Estimated by a model fitted to DFT

With ML-r²SCAN+rVV10, we obtain for cubic ThN(100) on a half-Heusler YPtSb(110) substrate (remark: this method failed a lab check: work of separation) a work per unit area to separate the interface into two free surfaces of 1.79 J m⁻².
Calculations on orthorhombic Y3Ge5(001) on a cubic ZrIr3(100) substrate with ML-r²SCAN+rVV10 yield a work per unit area to separate the interface into two free surfaces of 5.44 J m⁻².
With ML-r²SCAN+rVV10, we obtain for Fm-3m Rh(100) on P63/mmc Ti(10-10) a work per unit area to separate the interface into two free surfaces of 6.27 J m⁻².
Calculations on α-Co2Si(100) on a fcc Cu(110) substrate with ML-r²SCAN+rVV10 yield a work per unit area to separate the interface into two free surfaces of 4.23 J m⁻².
Calculations on P-3m1 Co2AlSi2(0001) on C2/m Gd3BiO3(20-1) with ML-r²SCAN+rVV10 (remark: this method failed a lab check: work of separation) yield a work per unit area to separate the interface into two free surfaces of 2.12 J m⁻².
With ML-r²SCAN+rVV10, we obtain for cubic RbAu(100) on a cubic Li2Se(110) substrate a work per unit area to separate the interface into two free surfaces of 0.6 J m⁻².
Calculations on D019 Ti3Al(10-10) on a cubic Fe(111) substrate with ML-r²SCAN+rVV10 yield a work per unit area to separate the interface into two free surfaces of 4.54 J m⁻².
Calculations on C2/m Y2Si2O7(110) on I4/mmm K2MgH4(001) with ML-r²SCAN+rVV10 yield a work per unit area to separate the interface into two free surfaces of 0.56 J m⁻².